ML-DFT-r2SCAN gives Al3Tl2GaB2S12 [No. 12] an estimated electronic band gap of 1.49 eV.
ML-r2SCAN+rVV10 gives gallium-germanium-phosphorus-tellurium glass (7 at.% Ga, 39 at.% Ge, 12 at.% P and 42 at.% Te) (remark: a learned potential made the glass) a mass density ρ_m of 5.22 g/cm3.
ML-r2SCAN+rVV10 predicts that the (112) facet of La6SbBr8 [No. 131] has a surface energy per unit area of 0.41 J/m².
ML-DFT-r2SCAN gives the (001) facet of Ni2OTe [No. 59] a surface energy per unit area of 0.13 J/m².
ML-DFT-r2SCAN gives CoPdPt2 [P4/mmm] a shear modulus of 89 GPa.
ML-DFT-r2SCAN predicts that amorphous Ti58B25W17 (remark: a learned potential made the glass) has a per-atom formation energy of -0.15 eV atom⁻¹.
ML-r2SCAN+rVV10 predicts that Hf6HIr2OS4 [P-3m1] has a bare plasma frequency ω_pl of 2.77 eV.
ML-DFT-r2SCAN gives crystalline CdW on amorphous HfO2 (remark: a learned potential made the glass; this method failed a lab check) a Φ_m,eff of 3.81 eV.
ML-DFT-HSE06 predicts that Rb2NiO3 [No. 18] has an estimated electronic band gap of 2.60 eV.
ML-HSE06 + spin-orbit coupling predicts that an InGaAs (In content 31.25%)/Al0.4375Ga0.5625As0.25Sb0.75 heterostructure on a (001) In0.3125Ga0.6875As substrate (remark: this method failed a lab check) has a valence band offset (In0.3125Ga0.6875As relative to Al0.4375Ga0.5625As0.25Sb0.75) of -0.56 eV.
ML-r2SCAN+rVV10 predicts that the (112) facet of Ga16Sb8As7P [No. 114] has an ionisation energy of 4.96 eV.
ML-r2SCAN+rVV10 with HSE06 band edges gives interstitial phosphorus in InAl2P3 [No. 9] (remark: further charges may be stable) a transition level ε(+1/0) measured from the VBM of 1.07 eV.